{"compound": "MnIr3Pt4", "space_group": "I4/mmm, tetragonal", "method": "ML-DFT-r2SCAN", "Poisson ratio (ν)": 0.30}
{"compound": "MgGa2SnAs4", "space_group": "I-42m", "method": "ML-r²SCAN+rVV10", "specific heat at constant volume at 298 K [kJ/(kg K)]": 0.32}